These calculated values have been blurred a little, so none is exact

[approximate r2SCAN] AlN (P63mc), diffusing Fe interstitials with charge 0, wurtzite, unpaired electrons: 2 (remark: 2 of the search's elastic bands or relaxations gave no result, which could hide a lower path): hopping barrier for long-range diffusion (within the (0 0 1) plane) = 0.81 eV
[approximate HSE06] c-Si, In_Si-Cr_i complex: charge-neutral pair binding energy = 1.69 eV
[approximate HSE06] theta-Al2O3 (C2/m), F on O's site next to Mg on Al's site: binding energy of the pair in charge state +1 = 0.21 eV
[approximate HSE06] 4H-SiC, As_Si-V_C complex: thermodynamic charge transition level (+2/+1) from the valence band = 0.77 eV
[approximate HSE06] monoclinic ZrO2, Ca on Zr's site next to Nb on Zr's site: pair binding energy (Ca_Zr(-2) + Nb_Zr(+1) → Ca_Zr–Nb_Zr(-1)) = 0.72 eV
[approximate HSE06] wurtzite ZnO, V_O-V_O pair (remark: v_O–v_O(+4) may not be converged): pair binding energy (v_O(+2) + v_O(+2) → v_O–v_O(+4)) = -1.6 eV
[approximate HSE06] hafnon, HfSiO4, Al on Si's site next to F on O's site: binding energy (positive if they attract) (between neutral defects) = 6.79 eV
[approximate HSE06] rutile SnO2 (P42/mnm), In on Sn's site next to In on Sn's site: binding energy of the neutral pair = 0.39 eV
[approximate HSE06] α-GaN, F_N substitutional defect and interstitial H on neighbouring sites: thermodynamic +3/+1 level above the valence band = 1.32 eV
[approximate HSE06] 2H-MoS2 (P63/mmc), Ta_Mo substitution beside F on the S site: transition level above valence band (0/-1) = 1.2 eV
[approximate HSE06] monoclinic HfO2, F on O's site next to interstitial H: fixed-charge binding energy (q = 0) = 0.71 eV
[approximate HSE06] hexagonal La2O3, complex of an Y atom occupying a La site and the La vacancy (remark: the host may rearrange around Y_La–v_La(-1); the host may rearrange around v_La(-1)): binding energy associated with Y_La(0) + v_La(-1) → Y_La–v_La(-1) = 0.84 eV
[approximate HSE06] tungstenite (WS2) (P63/mmc), single W vacancy adjacent to Mo at a site normally held by W (remark: Mo_W–v_W(-3) may not be converged; v_W(-3) may not be converged): charge-conserving binding energy for Mo_W(0) + v_W(-3) → Mo_W–v_W(-3) = 0.04 eV
[approximate HSE06] zinc-blende GaP, N_P-N_P pair: energy lowering upon pairing, N_P(0) + N_P(0) → N_P–N_P(0) = -0.3 eV
[approximate HSE06] rutile GeO2 (P42/mnm), Si on Ge's site next to a vacancy of Ge (remark: the host may rearrange around Si_Ge–v_Ge(0); Si_Ge–v_Ge can rearrange into a lower defect; v_Ge(0) can rearrange into a lower defect; the host may rearrange around v_Ge(0); v_Ge can rearrange into a lower defect): neutral complex dissociation energy = 0.34 eV
[approximate r2SCAN] ZnS (F-43m), Na migration by the interstitial mechanism, zinc-blende, charge +1: diffusion barrier (in all three dimensions) = 0.68 eV